Crystal; Theory; Remark; Material density [g/cm^3]
melt-quenched amorphous Ti0.11Sb0.32Se0.57; ML-r2SCAN+rVV10; a learned potential made the glass; 5.05
melt-quenched amorphous Zr0.16Ge0.29O0.55; ML-r2SCAN+rVV10; a learned potential made the glass; 5.06
melt-quenched amorphous La0.69Ta0.24Hf0.07O1.775; ML-r2SCAN+rVV10; a learned potential made the glass; 7.00
melt-quenched amorphous Si0.49B0.27P0.24O1.985; ML-r2SCAN+rVV10; a learned potential made the glass; 2.22
amorphous Sb51Sn23Zn17W9 oxide; ML-r2SCAN+rVV10; a learned potential made the glass; 6.14
melt-quenched amorphous Zr0.31Si0.07Te0.33S0.29; ML-r2SCAN+rVV10; a learned potential made the glass; 4.77
amorphous B30Ga11Te25Se34; ML-r2SCAN+rVV10; a learned potential made the glass; 4.44
melt-quenched amorphous Ge0.2Si0.59Se0.21; ML-r2SCAN+rVV10; a learned potential made the glass; 3.69
amorphous Y75Zr19Hf6 oxide; ML-r2SCAN+rVV10; a learned potential made the glass; 5.47
melt-quenched amorphous Al0.72Ag0.05Se0.23; ML-r2SCAN+rVV10; a learned potential made the glass; 3.65
a-Ti0.46Co0.41Ta0.13; ML-r2SCAN meta-GGA; a learned potential made the glass; 8.13
melt-quenched amorphous Ge0.42As0.18Se0.4; ML-r2SCAN+rVV10; a learned potential made the glass; 4.75